A fitted model's guesses for possibly hypothetical materials (not first-principles results):

When Sc3AsTe3 (P6_3/m) is calculated with ML-r2SCAN+rVV10, the reflectance (550 nm) is 37.0 %. We ran ML-r²SCAN on AlTaSnRu (F-43m) and found that its reflectance (550 nm) is 51.1 %. When LaCuMgSn (F-43m) is calculated with ML-r²SCAN, the reflectance (550 nm) is 55.2 %. We ran ML-r²SCAN on Y4Np3S8 (C2/m) and found that its reflectance (550 nm) is 25.6 %. When CuMg2Ge (P2_13) is calculated with ML-r²SCAN, the reflectance (550 nm) is 65.8 %. When Y7CrCo8Pt6 (Pna21) is calculated with ML-r²SCAN, the reflectance (550 nm) is 53.6 %. When CrTe (P63/mmc) is calculated with ML-r²SCAN, the reflectance (550 nm) is 21.1 %. When ScRh2La4 (I-42d) is calculated with ML-r²SCAN, the reflectance (550 nm) is 52.7 %. When Rh2PdSe4 (P4/ncc) is calculated with ML-r²SCAN, the reflectance (550 nm) is 49.2 %. When Co3GaIr4 (R-3m) is calculated with ML-r²SCAN, the reflectance (550 nm) is 63.0 %. We ran ML-r²SCAN on MnRuAs4 (I4/mcm) and found that its reflectance (550 nm) is 51.4 %. When Cu3ZnCa2 (Fmmm) is calculated with ML-r²SCAN, the reflectance (550 nm) is 64.9 %. When Pd4RhY5 (P4/mmm) is calculated with ML-r²SCAN, the reflectance (550 nm) is 47.7 %. When Fe3CuGa4 (P4/mmm) is calculated with ML-r²SCAN, the reflectance (550 nm) is 52.2 %. When In11Y3 (Immm) is calculated with ML-r²SCAN, the reflectance (550 nm) is 68.2 %. When DyPd2In (P63/mmc) is calculated with ML-r²SCAN, the reflectance (550 nm) is 40.9 %. We ran ML-r²SCAN on Nb3Mn8Zn (Cm) and found that its reflectance (550 nm) is 58.2 %. We ran ML-r²SCAN on Ir2Zr3Y (Fd-3m) and found that its reflectance (550 nm) is 50.5 %. We ran ML-r²SCAN on Zn2PtSc (Fm-3m) and found that its reflectance (550 nm) is 49.0 %. When Al4AuPt (I4_1/amd) is calculated with ML-r²SCAN, the reflectance (550 nm) is 64.5 %. When Mg5Y6Ge (Cmmm) is calculated with ML-r²SCAN, the reflectance (550 nm) is 54.1 %. We ran ML-r²SCAN on Ir3Hf2 (C2/m) and found that its reflectance (550 nm) is 51.9 %. When RhAg3Cl8 (R-3m) is calculated with ML-r2SCAN+rVV10, the reflectance (550 nm) is 13.2 %. When Y3PSe2 (P-3m1) is calculated with ML-r2SCAN+rVV10, the reflectance (550 nm) is 7.8 %. We ran ML-r²SCAN on SrZn2In (Cmcm) and found that its reflectance (550 nm) is 60.0 %. When Au6PdNi2Cu7 (I4) is calculated with ML-r²SCAN, the reflectance (550 nm) is 63.0 %. When BaCu5Ga2 (Immm) is calculated with ML-r²SCAN, the reflectance (550 nm) is 69.6 %. We ran ML-r2SCAN+rVV10 on PdPt2Sb2 (C2/m) and found that its reflectance (550 nm) is 57.4 %. When Ba2Y4Si3Ir2Ru4 (Cmmm) is calculated with ML-r²SCAN, the reflectance (550 nm) is 46.1 %. When SnCo2La6 (Immm) is calculated with ML-r²SCAN, the reflectance (550 nm) is 55.9 %. When Sn6Au4Mg (I-42m) is calculated with ML-r²SCAN, the reflectance (550 nm) is 69.6 %. We ran ML-r2SCAN+U on MnMgSbO6 (P-31c) and found that its reflectance (550 nm) is 12.8 %.